Estimated by a model fitted to DFT

Task: estimate the surrogate HSE06 result for Ag on Si's site next to Cl on C's site in 4H-SiC (P63mc) (remark: shallow levels aren't counted).
Answer: (2+/+) level's depth below the conduction band minimum 2.58 eV

Task: estimate the surrogate HSE06 result for a complex of Mg at the Ge position and Mn at the Ge position in rutile germanium(IV) oxide (remark: shallow levels aren't counted).
Answer: (2-/3-) level's depth below the conduction band minimum 0.21 eV

Q: What does ML-estimated HSE06 give for a complex of F at the O position and S at the O position in anatase titanium(IV) oxide (remark: shallow levels aren't counted)?
A: The (3+/+) level's depth below the conduction band minimum is 1.54 eV.

Task: estimate the ML-HSE06 result for a complex of Be at the Ga position and Nb at the Ga position in beta-gallium sesquioxide (remark: shallow levels aren't counted).
Answer: (+/0) level's depth below the conduction band minimum 0.9 eV

Q: What does ML-predicted HSE06 give for Al on Si's site next to Mg on Si's site in diamond cubic Si (Fd-3m) (remark: shallow levels aren't counted)?
A: The (+/0) level's depth below the conduction band minimum is 1.04 eV.

Q: What does surrogate HSE06 give for a complex of Hf at the Ga position and Ta at the Ga position in zinc-blende gallium monoarsenide (remark: shallow levels aren't counted)?
A: The (2+/+) level's depth below the conduction band minimum is 0.76 eV.